Within ML-r2SCAN meta-GGA, the (121) surface of Li2Rh3As5 (Ibam) is found to have a surface energy of 0.84 J/m².